Learned estimates of DFT results for real and hypothetical materials

With ML-r²SCAN, we obtain for Ca2Pt4ZnSn3 [P-4m2] a B0 of 102 GPa.